titanium aluminide (101) on wurtzite-structured aluminum nitride (10−10) by ML-r2SCAN+rVV10 with HSE06 band edges => electron barrier 2.65 eV
niobium(110) on X1 oxyorthosilicate-structured lanthanum oxyorthosilicate (100) by ML-r2SCAN+rVV10 with HSE06 band edges => electron barrier 1.80 eV
sodium(110) on rock salt-structured magnesium oxide (001) by ML-r2SCAN+rVV10 with HSE06 band edges => electron barrier 2.47 eV
gallium(010) on rock salt-structured strontium oxide (001) by ML-r2SCAN+rVV10 with HSE06 band edges => electron barrier 2.30 eV
Cd(0001) on Li2SiO3(100) (lithium metasilicate structure) by ML-r2SCAN+rVV10 with HSE06 band edges => electron barrier 3.32 eV
ruthenium aluminide (110) on zircon-structured hafnium silicate (101) by ML-r2SCAN+rVV10 with HSE06 band edges => electron barrier 3.52 eV
aluminum(111) on Ca-terminated orthorhombic perovskite-structured calcium zirconate (010) by ML-r2SCAN+rVV10 with HSE06 band edges => electron barrier 0.95 eV
tin(100) on zircon-structured hafnium silicate (101) by ML-r2SCAN+rVV10 with HSE06 band edges => electron barrier 3.54 eV
tin(100) on zircon-structured zirconium silicate (100) by ML-r2SCAN+rVV10 with HSE06 band edges => electron barrier 1.87 eV
Pd(111) on HfO2(111) (baddeleyite structure) by ML-r2SCAN+rVV10 with HSE06 band edges => electron barrier 2.46 eV
Al(111) on Sr-ended SrHfO3(101) (orthorhombic perovskite structure) by ML-r2SCAN+rVV10 with HSE06 band edges => electron barrier 1.46 eV
NiAl(110) on SrO-ended SrTiO3(001) (cubic perovskite structure) by ML-r2SCAN+rVV10 with HSE06 band edges => electron barrier 0.30 eV
Mg(0001) on CuAlO2(01−12) (delafossite structure) by ML-r2SCAN+rVV10 with HSE06 band edges => electron barrier 1.27 eV
nickel monoaluminide (110) on alumina(100) (β-gallia type) by ML-r2SCAN+rVV10 with HSE06 band edges => electron barrier 2.78 eV
platinum(001) on berlinite-structured aluminum phosphate (10−12) by ML-r2SCAN+rVV10 with HSE06 band edges => electron barrier 3.66 eV
Ag(111) on Sb2O3(100) (valentinite structure) by ML-r2SCAN+rVV10 with HSE06 band edges => electron barrier 1.05 eV